Rough figures, taken from calculations and perturbed at random

When Ga_i diffusion in lithium tantalum oxide LiTaO3 in R3c (rhombohedral, +3 charge state) is calculated with approximate r2SCAN, the migration barrier (within the (0 0 1) plane) is 2.2 eV.
When C on Si's site next to Zn on Si's site in diamond cubic Si in Fd-3m is calculated with approximate HSE06, the transition level below conduction band (-1/-2) is 0.13 eV.
When Hf on Al's site next to a vacancy of Al in alpha-Al2O3 in R-3c is calculated with approximate HSE06, the transition level above valence band (-2/-3) is 7.92 eV.
When Ca on Ga's site next to S on N's site in wurtzite GaN in P63mc is calculated with approximate HSE06, the binding energy (positive if they attract) (Fermi level at the conduction band's bottom) is 0.26 eV.
We ran approximate HSE06 on Mg on Hf's site next to W on Hf's site in monoclinic HfO2 in P21/c (remark: the host may rearrange around Mg_Hf–W_Hf(+2); the host may rearrange around Mg_Hf(+2)) and found that its binding energy (positive if they attract) (Fermi level at the host's own trapped hole's level) is -0.5 eV.
We ran approximate r2SCAN on Hf_i diffusion in BN in F-43m (zinc-blende, +4 charge state) and found that its migration barrier (in all three dimensions) is 4.44 eV.
We ran approximate HSE06 on the B-Al pair (B_Si–Al_Si) in 3C-SiC and found that its transition level above valence band (0/-1) is 0.3 eV.
We ran approximate HSE06 on the Si-Si pair (Si_Sc–Si_Sc) in C-type Sc2O3 and found that its binding energy (positive if they attract) (Si_Sc(+1) + Si_Sc(+1) + h⁺ → Si_Sc–Si_Sc(+3)) is 0.79 eV.